Surrogate-model predictions

We ran ML-estimated r2SCAN on diffusion of the I_{O}-V_{O} complex in wurtzite beryllium oxide (q = -1) and found that its migration barrier is 5.46 eV.
We ran ML-r2SCAN on migration of the Ta interstitial in zinc blende gallium phosphide (q = +2) and found that its migration barrier is 1.82 eV.
When migration of the Sb interstitial in monoclinic zirconia (q = +3) is calculated with ML-estimated r2SCAN, the migration barrier is 2.51 eV.
We ran ML-r2SCAN on migration of the vanadium interstitial in diamond-cubic carbon (q = +3) and found that its migration barrier is 2.31 eV.
We ran ML-predicted r2SCAN on diffusion of the W_{Ga}-V_{Ga} complex in zinc blende gallium arsenide (q = 0) and found that its migration barrier is 2.18 eV.
When diffusion of the As_{O}-V_{O} complex in tetragonal strontium titanate (q = +1) is calculated with surrogate r2SCAN, the migration barrier is 1.4 eV.
When vacancy-mediated vanadium diffusion on the Rh sublattice in fcc rhodium is calculated with ML-r2SCAN, the migration barrier is 1.66 eV.
When migration of the Ru interstitial in zinc blende ZnSe (q = +1) is calculated with surrogate r2SCAN, the migration barrier is 0.61 eV.
We ran ML-estimated r2SCAN on migration of the N interstitial in monoclinic hafnium oxide (q = -1) and found that its migration barrier is 1.91 eV.
We ran ML-r2SCAN on migration of the Ru interstitial in rhombohedral lithium tantalate (q = +3) and found that its migration barrier is 2.34 eV.
We ran ML-r2SCAN on migration of the O interstitial in fluorite-type calcium fluoride (q = +2) and found that its migration barrier is 1.1 eV.
When Te migration by the interstitial mechanism in Al2O3 (space group R-3c) (corundum, charge 0) is calculated with surrogate r2SCAN, the migration barrier is 1.45 eV.
We ran ML-r2SCAN on vanadium migration by the interstitial mechanism in SnO (space group P4/nmm) (tetragonal, charge +4) and found that its migration barrier is 1.09 eV.
When migration of the Ag interstitial in wurtzite gallium nitride (q = +2) is calculated with ML-r2SCAN, the migration barrier is 0.81 eV.
When Ta migration by the interstitial mechanism in YOF (space group R-3m) (rhombohedral, charge +3) is calculated with surrogate HSE06, the migration barrier is 2.05 eV.
When diffusion of the Be_{Ge}-V_{Ge} complex in rutile germanium dioxide (q = -6) is calculated with ML-r2SCAN, the migration barrier is 2.01 eV.
We ran estimated HSE06 on Ge migration by the interstitial mechanism in TiO2 (space group I41/amd) (anatase, charge 0) and found that its migration barrier is 1.03 eV.
We ran surrogate r2SCAN on migration of the Co interstitial in hexagonal boron nitride (q = +1) and found that its migration barrier is 0.19 eV.
When migration of the S interstitial in zinc blende ZnTe (q = +2) is calculated with ML-r2SCAN, the migration barrier is 0.66 eV.
When migration of the Cr interstitial in rhombohedral lanthanum aluminate (q = +1) is calculated with ML-predicted r2SCAN, the migration barrier is 1.76 eV.
When migration of the As interstitial in α-quartz silica (q = +3) is calculated with surrogate r2SCAN, the migration barrier is 0.59 eV.
We ran surrogate r2SCAN on Fe migration by the interstitial mechanism in SiC (space group F-43m) (3C, charge +3) and found that its migration barrier is 2.85 eV.
We ran estimated r2SCAN on migration of the Ta interstitial in zinc blende boron arsenide (q = +1) and found that its migration barrier is 2.6 eV.
When migration of the La interstitial in zinc blende aluminum arsenide (q = +3) is calculated with ML-predicted HSE06, the migration barrier is 1.57 eV.
When migration of the Ge interstitial in wurtzite aluminum nitride (q = +2) is calculated with ML-predicted r2SCAN, the migration barrier is 1.05 eV.
When diffusion of the Li_{Ga}-V_{Ga} complex in β-gallium oxide (q = -5) is calculated with estimated r2SCAN, the migration barrier is 1.62 eV.
When migration of the Te interstitial in zircon-type hafnium silicate (q = 0) is calculated with ML-estimated HSE06, the migration barrier is 0.39 eV.
We ran ML-r2SCAN on P migration by the interstitial mechanism in MgO (space group Fm-3m) (rock-salt, charge +5) and found that its migration barrier is 3.17 eV.
We ran ML-predicted HSE06 on migration of the He interstitial in bulk 2H-molybdenum disulfide (q = +2) and found that its migration barrier is 0.93 eV.
When Cl migration by the interstitial mechanism in Y2O3 (space group Ia-3) (bixbyite, charge +1) is calculated with estimated r2SCAN, the migration barrier is 1.68 eV.
We ran ML-estimated HSE06 on migration of the Mn interstitial in zinc blende indium phosphide (q = +1) and found that its migration barrier is 0.72 eV.
We ran ML-predicted HSE06 on migration of the Hf interstitial in diamond-cubic silicon (q = +4) and found that its migration barrier is 1.58 eV.